According to ML-r²SCAN, SrLa6O4(PO4)4 in P-1 has a K$_{0}$ of 103 GPa.